Estimated by a model fitted to DFT

formula & functional & remark & work of separation [J/m²] \\
\hline
Pm-3m NiAl(110) on P3121 GeO2(10-11) & estimated r2SCAN+rVV10 & this method failed a lab check: work of separation & 1.89 \\